Estimated by a model fitted to DFT

crystalline InGaZnO4, with Ga and Zn ordered in rows, W_In-W_In complex / ML-estimated HSE06 / complex binding energy, W_In(+3) + W_In(+3) → W_In–W_In(+6) -1.84 eV
zinc-blende SiGe, nearest-neighbor pair of interstitial Cu and Co replacing a Si atom, an ordered alloy / estimated HSE06 / pair binding energy at total charge +1 0.44 eV